Output of a DFT surrogate for materials that may not exist

[ML-DFT-r2SCAN] TiPtO4 (Cmmm): Drude plasma frequency = 0.9 eV
[ML-DFT-r2SCAN] Ba2Sc3In4Ga5Pd2 (P-1): Drude plasma frequency = 2.7 eV
[ML-DFT-r2SCAN] ZrFeB4 (P6/mmm): Drude plasma frequency = 3.0 eV
[ML-DFT-r2SCAN] Zr4CuGa (I422): Drude plasma frequency = 3.0 eV
[ML-DFT-r2SCAN] Ni9GaC8 (Cmcm): Drude plasma frequency = 2.6 eV
[ML-DFT-r2SCAN] Ir3Se2Pt (C2/m): Drude plasma frequency = 3.7 eV
[ML-DFT-r2SCAN] LaPtAlO (P4/nmm): Drude plasma frequency = 4.1 eV
[ML-DFT-r2SCAN] TiIrAg14 (P4/nmm): Drude plasma frequency = 4.2 eV
[ML-DFT-r2SCAN] CsMnZnAu (R3m): Drude plasma frequency = 3.4 eV
[ML-DFT-r2SCAN] VMn7C (P4/mmm): Drude plasma frequency = 2.8 eV
[an ML model of the bands' velocities (r2SCAN, with PBEsol's spin-orbit correction)] ReGe (I4/mmm): ħω_p (r²SCAN) = 4.9 eV
[ML-DFT-r2SCAN] BaCuP2 (Cmcm): Drude plasma frequency = 4.8 eV